Neural-network predictions for known or invented materials

ML-DFT-r2SCAN run on Y4PdAl (F-43m) finished: solar absorptance at zero transmittance = 43.4 %
ML-DFT-r2SCAN run on ZrCoZn2 (Cmcm) finished: solar absorptance at zero transmittance = 41.8 %